Read every value below as a machine-learned estimate of what the stated method would give, not as a calculation or measurement. Some random noise has been added.

Estimated HSE06 association energy (energy released on pairing, with all species neutral) for a pair of adjacent defects in diamond comprising the Cd-on-C substitution and the Ru_C substitutional defect: 0.0 eV.
Density functional theory with estimated r2SCAN puts the dopant segregation energy (best interface site relative to the semiconductor interior, negative if the interface is preferred) for interstitial Mo at the SiGe(001) face beneath a layer of ScSi (remark: an idealized interface) at about -2.6 eV.
In this work, the binding energy (energy released when two neutral defects form a neutral pair) for Re occupying one Ge site next to the Al_i defect in SiGe at the estimated HSE06 level is 2.5 eV.
Our estimated HSE06 estimate of the defect-defect binding energy for the nearest-neighbour pair of the C_i defect and interstitial S in rutile GeO2 (remark: all defects neutral) is 1.74 eV.
The relaxed film-substrate work of separation for the Pt(111)/SiO2(101) (α-cristobalite structure) boundary decorated with 7.3 atoms of C per square nanometre (remark: this method failed a lab check: a work of adhesion's change between two substrates), according to estimated r2SCAN+rVV10, is about 0.5 J/m2.
Entry for Mg on a host lattice site in the interfacial region of W/Ge(111) (remark: an idealized interface): estimated r2SCAN segregation energy = about -2.2 eV.
Turning to the complex formed when one Li atom in an interstitial position joins a vacancy with four Zn on neighbouring lattice sites in Ge (remark: all defects neutral), the estimated HSE06 interstitial-to-cluster binding energy amounts to 1.2 eV.
Within the estimated r2SCAN approximation, the segregation energy (final minus initial energy as the dopant leaves the semiconductor interior for the best interface site) for an interstitial F atom located at the Si(110)/VGe2 boundary (remark: an idealized interface) takes the value about -0.70 eV.
